Neural-network predictions

[an ML model of a dielectric-dependent hybrid with spin–orbit coupling] KTa0.25Nb0.75O3–Sr0.5Ca0.5Hf0.5Sn0.5O3 heterointerface, strained to SrTiO3 (001) (remark: this method failed a lab check): electron barrier from KTa0.25Nb0.75O3 into Sr0.5Ca0.5Hf0.5Sn0.5O3 = 3.4 eV
[ML-r²SCAN+U+rVV10] Ge1 O5 P1 V1 (P-1): G = 44 GPa
[an ML model of a learned potential] a-La2O3–Ta2O5–Al2O3–SiO2 (35.2 mol% La2O3, 25 mol% Ta2O5, 25 mol% Al2O3, 14.8 mol% SiO2): mass density = 5.9 g cm⁻³
[ML-r2SCAN] amorphous SiO2/HfO2 interface modified by an oxide layer of 50 at.% Ga and 50 at.% Lu on a cation basis (remark: a learned potential made the glass; this method failed a lab check; the HfO2 is largely crystalline): threshold voltage shift = -0.08 V
[ML-r²SCAN with HSE06 band edges] Ca2 H1 Na1 O9 Si3 (P-1), Na-site Mg (Mg_{Na}), in the growth environment that most promotes this defect (remark: further charges may be stable): formation energy (E_F = E_g/2) = 1.5 eV
[ML-r²SCAN with HSE06's shift] a-Zr0.51Mg0.49O1.19N0.21 (remark: a learned potential made the glass; this method failed a lab check): predicted Tauc band gap = 4.0 eV
[ML-r2SCAN] W3Al on amorphous HfO2 with 2 O/nm² between them (remark: a learned potential made the glass; this method failed a lab check): effective workfunction Φ_eff = 4.0 eV
[ML-HSE06] Ba6W3SeO18 (R3): predicted band-gap energy = 4.6 eV